BaMo3As2O11 [P63/m] was studied in ML-r2SCAN+U, where its Young's modulus equals 76 GPa.